Formula  Symmetry  Functional  Work function [eV]
AgMg (010) surface  Pnma  ML-RPBE  3.81